ScPtAuIn [F-43m] | ML-DFT (r2SCAN) | unscreened plasma frequency 6.3 eV